Machine-learning estimates, not calculations

ML-estimated r2SCAN run on rock-salt TaC, vacancy-mediated vanadium diffusion on the carbon sublattice finished: migration barrier = 4.09 eV